Cu3AsO4 [P-3m1] was studied in an ML model of an optimally tuned hybrid with spin-orbit coupling, where its estimated band gap E$_g$ equals 1.76 eV. Within ML-r2SCAN+rVV10 with HSE06 band edges, SnSe$_2$ monolayer supported on Cu$_3$Au(111) (remark: this method failed a lab check) is found to have an n-type Schottky barrier height of 0.00 eV. A neutral Na vacancy in NaAu2P2 [I4/mmm] (Na-rich) was studied in ML-DFT (r2SCAN), where its formation energy E$_f$ equals 1.72 eV. Within ML-HSE06 + spin-orbit coupling, the In$_{0.375}$Al$_{0.4375}$Ga$_{0.1875}$As/In$_{0.1875}$Al$_{0.8125}$As$_{0.6875}$Sb$_{0.3125}$ interface (substrate: In$_{0.75}$Al$_{0.25}$As(001)) (remark: this method failed a lab check) is found to have an electron barrier from In$_{0.375}$Al$_{0.4375}$Ga$_{0.1875}$As into In$_{0.1875}$Al$_{0.8125}$As$_{0.6875}$Sb$_{0.3125}$ of 0.54 eV. Sr2Li3Al2Ga7Cu [P-3m1] was studied in ML-DFT (r2SCAN), where its rigidity modulus equals 36.4 GPa. Within ML-DFT (r2SCAN), a neutral O vacancy in CuZnSi(PO4)3 [R3c] (O-rich) is found to have a formation energy E$_f$ of 1.25 eV. Within ML-r2SCAN+rVV10, the (110) facet of SnPtSb [F$\bar{4}$3m, No. 216] is found to have a specific surface energy of 0.68 J/m². The (10$\bar{1}$2) facet of Pt$_7$Cu$_3$ZnMn$_7$O$_{32}$ [P$\bar{6}$m2, No. 187] was studied in ML-DFT (r2SCAN), where its work function Φ equals 6.34 eV. Within ML-DFT (r2SCAN), Al$_4$InLiS$_8$ [F$\bar{4}$3m, No. 216] is found to have an optical dielectric constant of 5.69. amorphous Y-doped Al$_2$O$_3$ (18 cation % Y) was studied in ML-r2SCAN with HSE06's shift (remark: a learned potential made the glass; this method failed a lab check), where its estimated Tauc band gap equals 5.81 eV. Within ML-DFT (r2SCAN), AcSiAsPH [Cm] is found to have an E$_f$ of -0.79 eV per atom. Sn$_2$AlSe$_3$ [P$\bar{3}$m1, No. 164] was studied in ML-DFT (r2SCAN), where its E$_f$ equals -0.51 eV per atom. Within ML-hybrid DFT (HSE06), SnAlLaCaO$_6$ [C2/c, No. 15] is found to have an estimated band gap E$_g$ of 5.35 eV. Within ML-r2SCAN+rVV10, amorphous Si67Zn16P12Ge5 oxide (remark: a learned potential made the glass) is found to have a density of 2.62 g/cm3. Within ML-DFT (r2SCAN), Ba2Sr6RhIr [Fm-3m] is found to have an estimated band gap E$_g$ of 0.00 eV. Within ML-DFT (r2SCAN), ZnInYO4 [R3m] (at 300 K) is found to have a lattice thermal conductivity κ$_{pure}$ of isotopically pure material of 13.7 W/(m K). Within ML-hybrid DFT (HSE06), the (1$\bar{1}$1) facet of Ta$_2$P$_4$Te$_{13}$ [P$\bar{1}$, No. 2] (from the bulk band edges) is found to have an ionisation energy of 5.16 eV. Within ML-hybrid DFT (HSE06), La$_2$O$_6$Te [C2/c, No. 15] (remark: without LO-TO splitting) is found to have a maximum zone-center phonon frequency (no LO-TO splitting) of 791 cm^-1. Within ML-r2SCAN+rVV10 with HSE06 band edges, NiF$_2$(100) deposited on K$_2$PbCl$_6$(111) (Fm$\bar{3}$m) is found to have a hole barrier from NiF$_2$ into K$_2$PbCl$_6$ of -0.55 eV. Within ML-r2SCAN+U, the (101) surface of LiNiCrF6 [P42nm] (from the bulk band edges) is found to have an ionisation energy of 7.84 eV. HfSbO$_4$ [P$\bar{1}$, No. 2] was studied in ML-DFT (r2SCAN), where its average LTC at 300 K excluding isotope scattering, from r2SCAN Boltzmann transport calculations equals 2.14 W/(m K). Within ML-hybrid DFT (HSE06), Cs2IrCl2F4 [I4/mmm] is found to have an estimated band gap E$_g$ of 1.94 eV. Within ML-DFT (r2SCAN), the (111) facet of AsP$_2$O$_6$ [Cmcm, No. 63] is found to have a specific surface energy of 0.24 J/m². Within ML-DFT (r2SCAN), an Au$_3$Ta gate electrode on SiO$_2$ (remark: a learned potential made the glass) is found to have an unrelaxed work of separation of 0.12 J/m². PbSe2 [P42/mnm] was studied in ML-DFT (PBEsol), where its E$_f$ equals -0.20 eV per atom. The (10$\bar{1}$1) facet of BiSn$_2$TlSe$_4$ [R$\bar{3}$m, No. 166] was studied in ML-r2SCAN+rVV10, where its specific surface energy equals 0.36 J/m². Pd on In's site in Zn3InGaO6 [R3m] was studied in ML-DD-RSH-CAM (remark: further charges may be stable), where its (+/0) thermodynamic transition level above the valence band edge equals 1.86 eV. Within ML-r2SCAN+rVV10, a-Se-Sb-Te (9 at.% Sb and 6 at.% Te, balance Se) (remark: a learned potential made the glass) is found to have a formation energy per atom (E$_{form}$) of 0.06 eV per atom. FeCo2Ga on CdSe(000-1) was studied in ML-DFT (r2SCAN), where its interface energy per unit area equals 1.59 J/m². AuPd$_3$Mg$_2$ [P4/mmm, No. 123] was studied in ML-DFT (r2SCAN), where its Drude plasma energy ħΩ_p equals 5.89 eV. The (10-11) surface of SrAgSb [P63/mmc] was studied in ML-DFT (r2SCAN), where its specific surface energy equals 0.71 J/m². amorphous hafnium aluminum zirconium oxide (Hf$_{0.41}$Al$_{0.38}$Zr$_{0.21}$O$_{1.81}$) was studied in ML-DFT (r2SCAN) (remark: a learned potential made the glass), where its total dielectric constant (electronic + ionic) equals 16.4.